Estimates for ideal, clean interfaces

According to ML-estimated r2SCAN+rVV10, LaRu$_2$(110) deposited on HfRu(110) has a work of separation of 3.9 J/m².

At the ML-estimated r2SCAN+rVV10 level, Zr(0001) on Sc2Si2O7(110) (thortveitite structure) (remark: this method failed a lab check: a work of adhesion's change between two substrates) shows a work of separation of 1.6 J/m².

At the ML-estimated r2SCAN+rVV10 level, La$_3$TaO$_7$(110) deposited on Ge(111) shows a work of separation of 1.5 J/m².

At the ML-estimated r2SCAN+rVV10 level, P6/mmm YCu5(10-10) on P6222 NbSi2(0001) shows a work of separation of 3.3 J/m².

According to ML-estimated r2SCAN+rVV10, PaAs$_2$(001) deposited on TbTe(100) has a work of separation of 0.9 J/m².

At the ML-estimated r2SCAN+rVV10 level, TaN-terminated TaN(0001) (ε-TaN type) covered by La(111) (remark: this method has passed no lab check, and failed one on pairs that react) shows a work of separation of 3.4 J/m².

According to ML-estimated r2SCAN+rVV10, MoP(0001) deposited on BaSnO$_3$(100) (remark: this method failed a lab check: work of separation) has a work of separation of 3.3 J/m².

According to ML-estimated r2SCAN+rVV10, R-3m Y2C(0001) on Fddd Sc2S3(001) (remark: this method failed a lab check: work of separation) has a work of separation of 1.6 J/m².